amorphous Ge31Si48Se21
functional: ML-r2SCAN+rVV10
remark: a learned potential made the glass
Young's modulus: 75 GPa